Compound & Space group & Theory & Modulus of rigidity (G) [GPa] \\
\hline
Ag3 Al6 Cu4 Pd2 Ti2 Zr1 & Aea2, orthorhombic & ML-r2SCAN & 60 \\